amorphous Sb44Si26Zn17In13 oxide
functional: ML-r2SCAN+rVV10
remark: a learned potential made the glass
Young's modulus E: 81 GPa